ML estimates for materials that may not exist (not first-principles results)

With ML-r2SCAN meta-GGA, we obtain for the (230) facet of LaHf2Ge3 in Pnma, no. 62 an E_vac − E_F of 3.75 eV.
With ML-DD-r²SCANH with spin-orbit coupling, we obtain for Cs2Rh2NpS6 in C2/m, no. 12 a predicted band-gap energy of 2.12 eV.
With ML-r²SCAN with HSE06 band edges, we obtain for a Ta vacancy defect in LiAc2TaS6 in R-3, no. 148 (remark: further charges may be stable) a transition level ε(0/-1) measured from the VBM of 1.05 eV.
Calculations on Zn on AlN(10-10) with ML-r2SCAN meta-GGA yield an interfacial energy per unit area (γ_int) of 1.82 J m-2.
Calculations on Co5CuGe3 in P63/mcm, no. 193 with ML-r2SCAN meta-GGA (remark: without LO-TO splitting) yield a highest phonon wavenumber at q = 0 (without LO–TO splitting) of 318 cm^-1.
With ML-r2SCAN meta-GGA, we obtain for a neutral Ti vacancy in EuTiO3 in I4/mcm (Ti-rich) an E_form of 5.15 eV.
With ML-r2SCAN meta-GGA, we obtain for a BaTa/HfO2 gate stack (remark: a learned potential made the glass; this method failed a lab check) a Φ_m,eff of 3.26 eV.
Calculations on BiMo3As2PtRh2 in P3m1, no. 156 with ML-r2SCAN meta-GGA yield a shear modulus G of 58 GPa.
Calculations on the (100) surface of Sr2ZnSi in Amm2 with ML-r2SCAN meta-GGA yield a DFT-r2SCAN adsorption energy of atomic hydrogen of -0.67 eV.
With ML-r²SCAN, quasi-harmonic to first order, we obtain for WOs8C in Pmn21 a mean linear thermal expansion coefficient at 300 K from r2SCAN of 5.3 ×10⁻⁶ K⁻¹.
With ML-r²SCAN+rVV10, we obtain for Si58C11N7H24 glass (2.206 g/cm3) (remark: a learned potential made the glass) a Young's modulus of elasticity of 103 GPa.
Calculations on Cmcm ZrTe5(021) on Fd-3m MgAl2O4(110) with ML-r²SCAN+rVV10 with HSE06 band edges (remark: this method failed a lab check) yield an n-type barrier height of 3.57 eV.
With an ML model of the study of a defect (r²SCAN, against HSE06's band edges), we obtain for a Se-for-I substitution in Al2PI3 in I-42d, no. 122 (remark: further charges may be stable) a defect formation energy E_f (E_F at midgap, most favorable chemical potentials) of 0.59 eV.
With ML-r²SCAN+rVV10, we obtain for the MoS2 monolayer/NbC(100) interface an unrelaxed W_sep of 0.73 J m-2.
With ML-HSE06 + SOC, we obtain for In0.5625Al0.25Ga0.1875As/In0.3125Al0.6875As0.5625Sb0.4375 on a (001) GaAs substrate (remark: this method failed a lab check) a VBO (In0.5625Al0.25Ga0.1875As relative to In0.3125Al0.6875As0.5625Sb0.4375) of -0.39 eV.
Calculations on BaCeAs2 in R-3m, no. 166 with ML-r2SCAN meta-GGA yield an optical dielectric constant calculated with r2SCAN of 13.7.